Q: What does ML-r²SCAN give for tetragonal ordered NbAu2In0.5Ga1.5 in P-4m2, No. 115?
A: The shear modulus is 34.6 GPa.

Q: What does ML-r2SCAN+rVV10 give for bilayer Sc2S3 (remark: this method failed a lab check)?
A: The work of separation is 0.299 J/m².

Task: estimate the ML-r2SCAN+rVV10 result for amorphous 72.3MgO–14.9SrO–6.4P2O5–6.4HfO2 (mol%) (remark: a learned potential made the glass).
Answer: formation energy -3.03 eV/atom

Q: What does ML-r2SCAN+rVV10 give for bilayer LaFBr2 (remark: this method failed a lab check)?
A: The work of separation is 0.262 J/m².

Task: estimate the ML-r2SCAN+rVV10 result for a film of Bi(0001) on Nb2C(01−12) (anti-CdI2 type) (remark: this method failed a lab check).
Answer: work of separation 2.05 J/m²

Task: estimate the ML-r²SCAN result for the (110) face of tetragonal LaAu3 in I4/mmm, No. 139.
Answer: work function 4.05 eV

Q: What does ML-r²SCAN give for cubic GaLa3C in Pm-3m, No. 221?
A: The resistivity at 300 K is 134 μΩ cm.

Q: What does ML-r2SCAN+rVV10 give for a film of V(110) on VC(110) (rock salt type) (remark: this method failed a lab check)?
A: The work of separation is 6.09 J/m².

Task: estimate the ML-r²SCAN result for orthorhombic NdBe2BN3H in Ama2, No. 40 (300 K).
Answer: isotopically pure lattice thermal conductivity 11.2 W/(m K)

Q: What does ML-r²SCAN give for IrGe on InAlAs2(110)?
A: The interface energy is 0.83 J/m².

Q: What does ML-r²SCAN give for the (102) face of tetragonal RuCu2Zn5 in I4/mmm, No. 139?
A: The surface energy is 1.42 J/m².

Q: What does ML-PBEsol give for orthorhombic TiAu4Al in Cmmm, No. 65?
A: The bulk modulus is 170 GPa.

Task: estimate the ML-HSE06 result for the (013) face of monoclinic Ba3ZrO5 in P2/c, No. 13 (from the bulk band edges).
Answer: ionization potential 4.21 eV

Q: What does ML-r²SCAN give for amorphous Mg59Al33Si8 oxide (remark: a learned potential made the glass)?
A: The formation energy is -2.94 eV/atom.

Task: estimate the ML-r2SCAN+rVV10 with HSE06 band edges result for an Imm2 SrSi6N8(010)/F-43m BeTe(100) junction, fit 2.
Answer: valence offset (film less substrate) -1.48 eV

Q: What does ML-r2SCAN with HSE06 band edges give for As on O's site in Ba8Al10O5(BO3)12 in P-1 (in the growth that favours it most) (remark: further charges may be stable)?
A: The formation energy with Fermi level in mid gap is 3.27 eV.